Approximate values: calculated results with some random noise added.

The table lists the approximate r2SCAN meta-GGA migration barrier in all three dimensions for Be_i migration in fluorite-type calcium fluoride (+2 charge state) as about 0.81 eV.
Density functional theory with approximate HSE06 hybrid DFT puts the (-/2-) defect level above the top of the valence band for the (Ge_Al–S_N) defect complex in wurtzite aluminum nitride (P63mc, No. 186) at about 6.26 eV.
The short answer is that the approximate HSE06 hybrid DFT (2+/+) defect level above the top of the valence band for the (Si_Al–V_Al) defect complex in wurtzite aluminum nitride is about 0.15 eV.
If you need the electron barrier from ZnGa2O4 into Co3O4 for the Co3O4(100)/ZnGa2O4(100) interface, approximate r²SCAN+rVV10 with HSE06 band edges gives 0.55 eV.
We consider the GaSb/Al0.25In0.75As interface grown on InAs(001), for which the approximate HSE06 with spin–orbit coupling hole barrier from GaSb into In0.75Al0.25As is 0.45 eV.
For Ge on In's site next to Zn on In's site in bixbyite In2O3 (Ia-3), the (+/0) defect level above the top of the valence band at the approximate r2SCAN meta-GGA level of theory is about 0.25 eV.
According to approximate r²SCAN (Ansatz, relaxing), the GB segregation energy E_seg per defect for a Σ3(111) grain boundary in Cu with B in hole 1 equals -0.39 eV.
The approximate HSE06 hybrid DFT number for the energy of segregation from the silicon interior to the interface of interstitial fluorine at the interface of Si0.5Ge0.5 grown on (110)-oriented silicon (1.19×10¹⁴ per cm²) (remark: the alloy is an ordered stand-in) is -0.10 eV.
The approximate HSE06 hybrid DFT prediction for the interface segregation energy with respect to a bulk-like site in AlN of H as an interstitial at the interface of AlN on GaN(0001) (2.85×10¹⁴ per cm²) is 0.00 eV.
